Machine-learning estimates for known or invented materials:

ML-r²SCAN+rVV10 with HSE06 band edges gives face-centered cubic palladium (111)/o-Zr<sub>3</sub>N<sub>4</sub> (100) (remark: this method failed a lab check) a Schottky barrier height for holes of 1.31 eV.
ML-r²SCAN+rVV10 with HSE06 band edges gives face-centered cubic platinum (111)/antifluorite sodium telluride (111) (remark: this method failed a lab check) a Schottky barrier height for holes of 2.06 eV.